Surrogate-model predictions

- R-3m RbLaS2(0001) on P63/mmc MoS2(0001): estimated r²SCAN+rVV10 W_sep 0.25 J/m^2